# Properties predicted by machine learning for materials that may not exist

In₂AgSc₃BGe₂ (Amm2) by ML-r2SCAN => plasma frequency 3.01 eV
scheelite HfGeO₄ by ML-evGW0 => predicted bandgap energy 7.19 eV
InZrRh₂ (I4/mmm) by ML-r2SCAN => bulk modulus B0 184 GPa
(1 1 0)-oriented HfP₂Se₆ surface (C2), from the bulk band edges by ML-r2SCAN+rVV10 => ionisation energy 6.06 eV
Sb₂Te₃ monolayer contacted by Ag (111) by ML-r2SCAN+rVV10 with HSE06 band edges (remark: this method failed a lab check) => electron barrier height -0.32 eV
AlScCO (P6₃mc), Se substitutional on O (Se_O), in the growth that favours it most by ML-r2SCAN with HSE06 band edges (remark: further charges may be stable) => formation energy for EF in the middle of the band gap 2.83 eV
Au₃Sc₂P₄ (C2/m) by ML-HSE06 => predicted bandgap energy 0.00 eV
MgSbO2I (R3) by ML-r2SCAN => electron effective mass m* 0.83 m_e